SrAg2SiS4 (I222, #23), neutral vacancy on the sulfur sublattice, S-rich / ML-r2SCAN / defect formation enthalpy ΔH_f: 2.27 eV
TiC (100) [Fm-3m] on CoS2 (100) [Pa-3] / ML-r2SCAN+rVV10 (remark: this method failed a lab check) / separation work: 1.12 J/m2